A fitted model's guesses for possibly hypothetical materials (not first-principles results)

formula  space group  functional  ratio of bulk to shear moduli (K/G)
SrCa7Zn7InNi8  P4/mmm  ML-r²SCAN  1.95
Ba2GdRu4Sb3  P-4m2  ML-r²SCAN  2.20
Nd5B4C4S5  Cmce  ML-r2SCAN+rVV10  1.74
Sc2Rh2Ag3Si  Cm  ML-r²SCAN  3.31
Zn10Ga3Ag6Ge3Au  Pmmn  ML-r²SCAN  3.50
BaLaTe4  C2/m  ML-r2SCAN+rVV10  1.95
Hf7Co2Cu2  R-3m  ML-r²SCAN  2.57
Y2GeGa  P21/m  ML-r²SCAN  1.37
tantalum oxytriiodide (TaOI3)  C2  ML-r2SCAN+rVV10  1.45
MoPd3Cu4  P-3m1  ML-r²SCAN  3.37
SrScRh2Ga2  P-3m1  ML-r²SCAN  2.81
Y3Ni2PtZn3  P-62m  ML-r²SCAN  3.09